ML-r²SCAN+rVV10 gives Rb4InSbF12 in No. 123 an effective hole mass of 5.5 m₀.